Task: estimate the ML-r2SCAN result for Sr8Hf3In4N5 [Immm].
Answer: stiffness coefficient c13 29 GPa